ML-r²SCAN predicts that RbZn2(BF3)Cl2 (space group R32) has an ε(0) of 5.0.
ML-r²SCAN gives the (2 1 2) TaCr surface (space group P4/nmm) a WF of 4.0 eV.
ML-r²SCAN predicts that a pair of Cu_La and La_Cu antisite defects in La2Cu(SO3)4 (space group P2_1/c) (charge: 0) has a defect formation energy E_form of a closely spaced antisite pair of 3.1 eV.
ML-r²SCAN with hybrid band edges gives an a-Ga2Sn2O7/monolayer MoTe2 gate stack (remark: a learned potential made the glass; this method failed a lab check) a conduction band discontinuity (barrier for electrons) of -1.3 eV.
ML-HSE06 + spin-orbit coupling predicts that the Zn0.8125Cd0.1875S0.25Se0.75/InP interface on a (001) Si0.25Ge0.75 substrate (remark: this method failed a lab check) has a valence band offset E_v(Zn0.8125Cd0.1875S0.25Se0.75) − E_v(InP) of -0.6 eV.
ML-r²SCAN gives the (0001) LiBaSiS surface (space group R-3m) a valence band maximum below the vacuum level of 2.4 eV.
ML-HSE06 with spin-orbit coupling where it matters, over all directions predicts that HgAl2SiN4 (space group Pc) has a m_e* of 0.3 m0.
ML-r²SCAN predicts that Hf3C (space group R-3m) has a bulk resistivity at room temperature of 57 μΩ·cm.
ML-r²SCAN gives SrAl8V6Cu2 (space group Immm) a bulk modulus of 99 GPa.
ML-r²SCAN predicts that a neutral vacancy on the Ge sublattice in GeIr (space group Pm-3m) (germanium-rich environment) has an E_f of -0.8 eV.
ML-HSE gives TlRaO3 (space group Pm-3m) an estimated band gap E_g of 0.0 eV.
ML-r²SCAN gives Pd8Ni2Ag (space group C2/m) a formation energy from the elements of 0.0 eV per atom.
ML-r²SCAN+rVV10 predicts that aluminum boron calcium yttrium oxide glass (Al0.6B0.22Ca0.15Y0.03O1.425) (remark: a learned potential made the glass) has an E_form of -3.1 eV per atom.
ML-r²SCAN and HSE06 predicts that La2CuTiO6 (space group P2_1/c) has an ε(0) of 35.
ML-r²SCAN gives the (1 5 1) LaNb2N4 surface (space group Cmcm) a WF of 2.6 eV.
ML-HSE gives the (1 0 0) Sr6Te2Se3S surface (space group C2/m) (from the bulk band edges) a valence band maximum below the vacuum level of 4.8 eV.